LaSi4Ru2WAu (P-4) | ML-DFT (r2SCAN) | ε″ (interband, 0.75 eV): 30.0
SrSiNbIr2 (I-4m2) | ML-DFT (r2SCAN) | ε″ (interband, 0.75 eV): 26.5
Mn6NbRh (Amm2) | ML-DFT (r2SCAN) | ε″ (interband, 0.75 eV): 44.3
InAuCaGa (P4mm) | ML-DFT (r2SCAN) | ε″ (interband, 0.75 eV): 42.9
Hf4TaSiNi2Pt2Au6 (P4mm) | ML-DFT (r2SCAN) | ε″ (interband, 0.75 eV): 27.5
Sr2Co4GaSi3 (P-4m2) | ML-DFT (r2SCAN) | ε″ (interband, 0.75 eV): 43.3
Rh10Ni6Co8Fe2Ba3 (P4/mmm) | ML-DFT (r2SCAN) | ε″ (interband, 0.75 eV): 47.4
Ni2TiSb2 (I4/mmm) | ML-DFT (r2SCAN) | ε″ (interband, 0.75 eV): 43.2
TiPt2Ge (Pmmn) | ML-DFT (r2SCAN) | ε″ (interband, 0.75 eV): 30.3
Co2MnHf (Fm-3m) | ML-DFT (r2SCAN) | ε″ (interband, 0.75 eV): 16.8
RhPdSb (C2/m) | ML-DFT (r2SCAN) | ε″ (interband, 0.75 eV): 35.1
Pt8NiFe3Ta4 (Pm) | ML-DFT (r2SCAN) | ε″ (interband, 0.75 eV): 36.1
Hg2Ag9Hf3Tm4 (Pm-3m) | ML-DFT (r2SCAN) | ε″ (interband, 0.75 eV): 50.6
ZnCaBa15As4 (Pnma) | ML-DFT (r2SCAN) | ε″ (interband, 0.75 eV): 23.2
LaFe2 (Fd-3m) | ML-DFT (r2SCAN) | ε″ (interband, 0.75 eV): 56
TiAsSe4 (C2/m) | ML-r2SCAN+rVV10 | ε″ (interband, 0.75 eV): 10.6